a-Se-Si-Te (36 at.% Si and 10 at.% Te, balance Se) by an ML model of a learned potential → density 3.21 g/cm³
amorphous Si79Y21 oxide by an ML model of a learned potential → density 2.77 g/cm³
amorphous As42Al27Sr26Y5 oxide by an ML model of a learned potential → density 3.83 g/cm³
a-LaSiON (27.8 at.% La, 12.5 at.% Si, 45.3 at.% O and 14.3 at.% N) by an ML model of a learned potential → density 5.42 g/cm³
amorphous As92Y5Mg3 oxide by an ML model of a learned potential → density 3.60 g/cm³
amorphous silicon yttrium titanium oxide (Y/(Si+Y+Ti) = 0.26, Ti/(Si+Y+Ti) = 0.09) by an ML model of a learned potential → density 3.07 g/cm³
amorphous silicon titanium phosphorus oxide (Ti/(Si+Ti+P) = 0.27, P/(Si+Ti+P) = 0.06) by an ML model of a learned potential → density 2.50 g/cm³
amorphous silicon yttrium oxide (Si0.83Y0.17O1.915) by an ML model of a learned potential → density 2.64 g/cm³